The standard ML-estimated Debye temperature of La₀.₉Ho₀.₁ is 140 kelvin.
Bear in mind that GaHoGe has an ML-estimated characteristic Debye temperature of 357 K.